KAsO₂NH in R-3, K-on-H antisite defect by ML-r²SCAN with HSE06 band edges (remark: further charges may be stable) -> acceptor level (0/-) above Ev 4.24 eV
Sm2O3 in Ia-3, N on O's site by ML-hybrid DFT (HSE06) (remark: further charges may be stable; 4f levels left out) -> acceptor level (0/-) above Ev 2.32 eV
VSe₃ in P2₁/c, N replacing Se by ML-r²SCAN+rVV10 with HSE06 band edges (remark: further charges may be stable) -> acceptor level (0/-) above Ev 0.83 eV
YCuTeS in P21/c, interstitial H by ML-r²SCAN with HSE06 band edges (remark: further charges may be stable) -> acceptor level (0/-) above Ev 0.48 eV
ordered GaAs₀.₇₅P₀.₂₅ in P-43m, Cr replacing Ga by ML-DD-RSH-CAM (remark: further charges may be stable) -> acceptor level (0/-) above Ev 0.77 eV
germanium(IV) nitride (Ge₃N₄) in P6₃/m, Y replacing Ge by ML-hybrid DFT (HSE06) (remark: further charges may be stable) -> acceptor level (0/-) above Ev 0.78 eV
CdGeAsP in I2₁2₁2₁, Li replacing Cd by ML-r²SCAN with HSE06 band edges (remark: further charges may be stable) -> acceptor level (0/-) above Ev 0.00 eV
CaMg₂Sb₂ in P-3m1, Sb self-interstitial by ML-r²SCAN+rVV10 with HSE06 band edges (remark: further charges may be stable) -> acceptor level (0/-) above Ev 0.82 eV
kesterite Cu₂BeSnSe₄, Cr replacing Sn by ML-r²SCAN with HSE06 band edges (remark: further charges may be stable) -> acceptor level (0/-) above Ev 0.77 eV
aluminum nitride (AlN) in P4₂/mnm, Mg replacing Al by ML-hybrid DFT (HSE06) (remark: further charges may be stable) -> acceptor level (0/-) above Ev 0.77 eV
BVO (BiVO₄) in I4₁/a, vanadium-on-Bi antisite defect by ML-DD-RSH-CAM (remark: further charges may be stable) -> acceptor level (0/-) above Ev 2.46 eV
SSe in P1, Se vacancy defect by ML-hybrid DFT (HSE06) (remark: further charges may be stable) -> acceptor level (0/-) above Ev 1.29 eV
Zn2Si2As3P in C2, Zn vacancy by ML-r²SCAN with HSE06 band edges (remark: further charges may be stable) -> acceptor level (0/-) above Ev 0.13 eV
La4N2S3 in C2/c, N on La's site by ML-r²SCAN with HSE06 band edges (remark: further charges may be stable) -> acceptor level (0/-) above Ev 1.59 eV
Au₃AlO₆ in P-1, Cl replacing O by ML-r²SCAN with HSE06 band edges (remark: further charges may be stable) -> acceptor level (0/-) above Ev 2.40 eV
Ga4SiO8 in C2/m, Ni on Ga's site by ML-DD-RSH-CAM (remark: further charges may be stable) -> acceptor level (0/-) above Ev 2.14 eV
Na12Zn4H5F15 in Cc, Li on Zn's site by ML-r²SCAN with HSE06 band edges (remark: further charges may be stable) -> acceptor level (0/-) above Ev 2.08 eV
LaSbO2Se in P1, interstitial O by ML-r²SCAN with HSE06 band edges (remark: further charges may be stable) -> acceptor level (0/-) above Ev 0.86 eV
ScVO4 in Cmcm, N on O's site by ML-hybrid DFT (HSE06) (remark: further charges may be stable) -> acceptor level (0/-) above Ev 2.20 eV
magnesium antimonide (Mg₃Sb₂) in I4₁/acd, Mn replacing Sb by ML-hybrid DFT (HSE06) (remark: further charges may be stable) -> acceptor level (0/-) above Ev 0.51 eV
Zn₂TeO in I-42d, N replacing Te by ML-r²SCAN with HSE06 band edges (remark: further charges may be stable) -> acceptor level (0/-) above Ev 0.13 eV
Ca₂AcCuS₄ in Cmcm, Ca vacancy defect by ML-r²SCAN with HSE06 band edges (remark: further charges may be stable) -> acceptor level (0/-) above Ev 0.27 eV
SrTm₃Nb₆P₃O₂₈ in P1, P-on-Tm antisite defect by ML-hybrid DFT (HSE06) (remark: further charges may be stable; 4f levels left out) -> acceptor level (0/-) above Ev 4.16 eV
LiBi₁₆P₃SeS₁₉ in C2/m, As replacing S by ML-r²SCAN+rVV10 with HSE06 band edges (remark: further charges may be stable) -> acceptor level (0/-) above Ev 0.20 eV